Surrogate-model predictions for materials that may not exist

cubic FeLaAs3 [Fm-3c] | ML-DFT (r2SCAN) | visible transmittance T_vis at a film thickness of 10 nm: 25.6 %
orthorhombic P2MgSn3 [Fmmm] | ML-DFT (r2SCAN) | visible transmittance T_vis at a film thickness of 10 nm: 21.3 %
tetragonal Cu4TlMn2Sc2 [P4/mmm] | ML-DFT (r2SCAN) | visible transmittance T_vis at a film thickness of 10 nm: 33.7 %
Ba5Mg [Cmmm] | ML-DFT (r2SCAN) | visible transmittance T_vis at a film thickness of 10 nm: 49.6 %
monoclinic Nb2RhS4 [C2/m] | ML-DFT (r2SCAN) | visible transmittance T_vis at a film thickness of 10 nm: 34.1 %
tetragonal PtNb5Ta2 [I4/mmm] | ML-DFT (r2SCAN) | visible transmittance T_vis at a film thickness of 10 nm: 17.2 %
Nb15Fe3Os2Ru10 [Cmmm] | ML-DFT (r2SCAN) | visible transmittance T_vis at a film thickness of 10 nm: 12.9 %
rhombohedral LaInGe2Au2 [R-3] | ML-DFT (r2SCAN) | visible transmittance T_vis at a film thickness of 10 nm: 18.9 %
Zr6VRu5 [Immm] | ML-DFT (r2SCAN) | visible transmittance T_vis at a film thickness of 10 nm: 19.2 %
cubic GaAu2Pr [Fm-3m] | ML-DFT (r2SCAN) | visible transmittance T_vis at a film thickness of 10 nm: 35.5 %
monoclinic Ti2TmS4 [C2/m] | ML-DFT (r2SCAN) | visible transmittance T_vis at a film thickness of 10 nm: 67.0 %
Hf3TiCu4Ni4Sn4 [F-43m] | ML-DFT (r2SCAN) | visible transmittance T_vis at a film thickness of 10 nm: 25.1 %